Predictions of a model fitted to DFT for known or invented materials (not first-principles results)

LaYRhCu (Amm2) was studied in ML-r2SCAN, where its E_coh (SOC) equals 4.77 eV per atom.